Estimates from a network trained on simulations (not calculations):

According to an ML model of the study of adsorption in HSE06 (starting from r2SCAN's structures), an AsBaHf7O16(1-20) slab in P1 has a HSE06 adsorption energy of Cl of -1.0 eV.